amorphous LuPrO3 on monolayer MoS2 by ML-r²SCAN with hybrid band edges (remark: a learned potential made the glass; this method failed a lab check; 4f levels left out) => electron injection barrier 3.52 eV
Ge covered by a-In₀.₉Sn₀.₁O₁.₁₃N₀.₂₈ by ML-r²SCAN with hybrid band edges (remark: a learned potential made the glass; this method failed a lab check) => electron injection barrier -0.74 eV
GaN covered by a-Ti₀.₈As₀.₂O₂.₁ by ML-r²SCAN with hybrid band edges (remark: a learned potential made the glass; this method failed a lab check) => electron injection barrier 0.90 eV
GaN covered by a-Nb₀.₈Si₀.₂O₁.₆ by ML-r²SCAN with hybrid band edges (remark: a learned potential made the glass; this method failed a lab check) => electron injection barrier 0.84 eV
GaAs covered by a-Al₀.₇Ga₀.₃O₁.₅ by ML-r²SCAN with hybrid band edges (remark: a learned potential made the glass; this method failed a lab check) => electron injection barrier 1.23 eV
amorphous Zr0.6Ge0.4O2 on GaAs by ML-r²SCAN with hybrid band edges (remark: a learned potential made the glass; this method failed a lab check) => electron injection barrier 1.60 eV
amorphous Hf0.7Er0.3O1.85 on In2AsP by ML-r²SCAN with hybrid band edges (remark: a learned potential made the glass; this method failed a lab check; 4f levels left out) => electron injection barrier 3.03 eV
SiGe covered by a-Zr₀.₇Si₀.₃Se₂ by ML-r²SCAN with hybrid band edges (remark: a learned potential made the glass; this method failed a lab check) => electron injection barrier 1.09 eV